cubic GaCr₂Te₄ [Fd3̄m] by ML-r2SCAN+rVV10 => highest phonon frequency 238 cm-1
triclinic Ta₃Zn₂Ag₄Cl₅F₁₈ [P1̄] by ML-r²SCAN => highest phonon frequency 699 cm-1
CaTa2O6 [Pnma] by ML-r²SCAN => highest phonon frequency 912 cm-1
orthorhombic RbSr₂SbO₅ [Immm] by ML-r²SCAN => highest phonon frequency 732 cm-1